Surrogate-model predictions

Within surrogate r2SCAN, interstitial Mo diffusion in monoclinic aluminium oxide in #12 (θ-phase, triply positive) is found to have a migration barrier of 1.6 eV.
Within estimated HSE06, diffusion of the Cl_{Si}-Vac_{Si} complex in hexagonal carborundum in #186 (4H, singly negative) is found to have a migration barrier of 5.09 eV.
Interstitial As diffusion in orthorhombic hafnium dioxide in #29 (polar orthorhombic, triply positive) was studied in ML-r2SCAN, where its migration barrier equals 2.06 eV.
C migration by the vacancy mechanism in Sc2O3 in Ia-3 (bixbyite, on O's site, paired with a vacancy of O, charge 0) was studied in estimated HSE06, where its migration barrier equals 2.05 eV.